formula; space group; case; functional; result
Au3Mg16Hf8Li6; Immm, no. 71; -; ML-r²SCAN; unscreened intraband plasma energy 2.57 eV
tetragonal RuO2(100) on top of cubic Yb(100); -; -; ML-r2SCAN+rVV10; work function of RuO2 minus that of Yb 3.13 eV
Ba2PbO4 (barium orthoplumbate); Pbam, no. 55; -; ML-r²SCAN; phonon cutoff frequency 518 cm-1
Fe2BaON2; Pmmn, no. 59; at 300 K; ML-r²SCAN; median lifetime of the phonons responsible for heat conduction 12.6 ps
ZnRh4Sr2Si3; P-4m2, no. 115; -; ML-r²SCAN; quasi-static Q_LSPR (−ε1/ε2) at 633 nm 0.31
Hg4Ge2Se3S9; R3m, no. 160; -; ML-r²SCAN; energy of cohesion 2.58 eV per atom
PtIrRhZr; Pmmm, no. 47; -; ML-r²SCAN; spin-orbit-corrected cohesive energy E_coh 6.51 eV per atom
ZnLa3S4; Cmmm; -; ML-r2SCAN+rVV10; Young's modulus 87 GPa